Estimates for ideal, clean interfaces

tetragonal tin monoxide (001) covered by antifluorite potassium sulfide (111) was studied in ML-predicted r2SCAN+rVV10, where its interfacial work of separation equals 0.18 J m⁻².
Within ML-predicted r2SCAN+rVV10, cubic scandium dodecaboride (100) covered by tetragonal Ta2Se(001) is found to have an interfacial work of separation of 0.57 J m⁻².
double perovskite tricalcium tungstate (010) covered by AuCu3-type TmIn3(110) was studied in ML-predicted r2SCAN+rVV10 (remark: this method failed a lab check: work of separation), where its interfacial work of separation equals 1.49 J m⁻².
titanium aluminide (101) on an orthorhombic perovskite-structured lanthanum indate (010) substrate was studied in ML-predicted r2SCAN+rVV10 (remark: this method failed a lab check: a work of adhesion's change between two substrates), where its interfacial work of separation equals 3.27 J m⁻².
I-42d CuInSe2(101) on Fm-3m LiI(110) was studied in ML-predicted r2SCAN+rVV10, where its interfacial work of separation equals 0.34 J m⁻².
P4/mmm FePt(001) on I4/mmm Gd2BiO2(001) was studied in ML-predicted r2SCAN+rVV10, where its interfacial work of separation equals 3.59 J m⁻².
Within ML-predicted r2SCAN+rVV10, rhombohedral barium hexafluorosilicate (11-20) covered by face-centered cubic nickel(100) (remark: this method failed a lab check: work of separation) is found to have an interfacial work of separation of 0.45 J m⁻².
Within ML-predicted r2SCAN+rVV10, rhombohedral potassium bromate (11-20) covered by monoclinic arsenic telluride (100) is found to have an interfacial work of separation of 0.18 J m⁻².
Within ML-predicted r2SCAN+rVV10, antiperovskite Ti3InN(111) covered by bcc niobium(111) is found to have an interfacial work of separation of 3.58 J m⁻².
orthorhombic perovskite sodium magnesium fluoride (001) covered by spinel magnesium scandium sulfide (110) was studied in ML-predicted r2SCAN+rVV10, where its interfacial work of separation equals 0.74 J m⁻².
Within ML-predicted r2SCAN+rVV10, hexagonal aluminum nitride (0001)B covered by cubic sodium selenide (111) is found to have an interfacial work of separation of 1.33 J m⁻².
Within ML-predicted r2SCAN+rVV10, rutile iridium oxide (110) covered by cubic Ta3Al2C(100) is found to have an interfacial work of separation of 4.48 J m⁻².
CrB-type tantalum monoboride (001) covered by hexagonal Pt2Si3(0001) was studied in ML-predicted r2SCAN+rVV10, where its interfacial work of separation equals 3.95 J m⁻².
Cmc21 WP2(010) on Cmcm TiSi2(010) was studied in ML-predicted r2SCAN+rVV10, where its interfacial work of separation equals 2.34 J m⁻².
Within ML-predicted r2SCAN+rVV10, cubic iridium(111) covered by delafossite PtCoO2(0001) is found to have an interfacial work of separation of 5.98 J m⁻².
Within ML-predicted r2SCAN+rVV10, Fddd TiGe2(010) on P6/mmm BaAg5(0001) is found to have an interfacial work of separation of 1.77 J m⁻².
Within ML-predicted r2SCAN+rVV10, Fm-3m Ag(110) on P-3m1 Sc2C(0001) is found to have an interfacial work of separation of 2.6 J m⁻².
Within ML-predicted r2SCAN+rVV10, yttrium(0001) on an orthorhombic perovskite-structured lanthanum scandate (100) substrate (remark: this method failed a lab check: a work of adhesion's change between two substrates) is found to have an interfacial work of separation of 1.98 J m⁻².
Within ML-predicted r2SCAN+rVV10, half-Heusler YNiSb(100) covered by zinc-blende zinc telluride (100) is found to have an interfacial work of separation of 1.42 J m⁻².
Within ML-predicted r2SCAN+rVV10, hexagonal Ti2GaC(0001) covered by anti-ThCr2Si2-type Gd2BiO2(101) is found to have an interfacial work of separation of 2.94 J m⁻².
Within ML-predicted r2SCAN+rVV10, Fm-3m Al(111) on R-3m AgInO2(01-12) (remark: this method failed a lab check: work of separation) is found to have an interfacial work of separation of 1.67 J m⁻².
C2/m As2Te3(001) on P-3m1 Li2CeP2(0001) was studied in ML-predicted r2SCAN+rVV10, where its interfacial work of separation equals 0.44 J m⁻².
fluorite-type nickel disilicide (111) covered by monoclinic tantalum ditelluride (20-1) was studied in ML-predicted r2SCAN+rVV10, where its interfacial work of separation equals 0.69 J m⁻².
Within ML-predicted r2SCAN+rVV10, tetragonal lanthanum oxytelluride (103) covered by cubic indium arsenide (110) is found to have an interfacial work of separation of 0.57 J m⁻².